Estimates, from a fitted model

# ML-estimated Poisson's ratio; ML-estimated linear thermal expansion coefficient [10⁻⁶/K]; ML-estimated formation enthalpy [eV atom⁻¹]
RbSe [#225] = 0.29, 31.1, -1.09
La$_{2.25}$Ho$_{0.75}$NbO$_{7}$ = 0.27, 10.0, -3.62
InMo$_{3}$ = 0.29, 7.1, 0.04
CdTiCo$_{2}$Sn$_{2}$ = 0.28, 12.4, -0.23
CoSi$_{3}$ = 0.25, 9.3, -0.19
Ni$_{4}$Sb$_{4.1}$Sn$_{7.9}$ [#204] = 0.30, 14.1, -0.22
TiTa$_{4}$CSb$_{4}$ = 0.27, 9.0, -0.43
PrMo$_{6}$O$_{8}$ = 0.31, 10.4, -1.96
TbO$_{2}$AsN = 0.29, 9.4, -2.08
Ta$_{2}$Ge = 0.28, 7.8, -0.38
SrCu$_{3}$Al$_{2}$ = 0.28, 16.4, -0.26
Al(CoB)2 = 0.25, 10.4, -0.39
AlFe6B4Si = 0.25, 10.7, -0.36
AlB$_{2}$Cu$_{2}$ = 0.29, 12.3, -0.09
Zr3RhC = 0.30, 7.6, -0.80
SiV2 = 0.26, 9.4, -0.55
Hf$_{2}$AlP = 0.24, 8.0, -0.98
Pr2CoNi5 = 0.34, 13.1, -0.25
Dy$_{2}$BaAl$_{2}$O$_{7}$ = 0.25, 9.0, -3.66
Cs$_{3}$Ca$_{3}$V$_{9}$Si$_{2}$O$_{31}$ = 0.29, 7.5, -2.67
BiI$_{0.03}$Br$_{2.97}$ = 0.28, 28.7, -0.70
GeC = 0.16, 3.4, 0.12
BaCrLi$_{2}$N$_{3}$ = 0.26, 14.5, -0.81
Eu2MnTeIr2S7 = 0.29, 9.9, -1.12
Rb$_{6}$HgTe$_{4}$ [#186] = 0.30, 27.7, -1.04
Pt0.8Ru0.2 = 0.34, 8.5, 0.05
Sm$_{2}$Al$_{2}$CoO$_{7}$ = 0.28, 8.8, -3.28
Na$_{4}$ScBr$_{7}$ = 0.29, 32.9, -1.88
Cr$_{2}$GeRu = 0.26, 10.2, -0.21
Ir$_{0.96}$V$_{0.04}$ = 0.25, 6.6, -0.02
Ti3CoGe2 [P63/mmc] = 0.26, 10.8, -0.65
PdBr4 = 0.29, 28.7, -0.26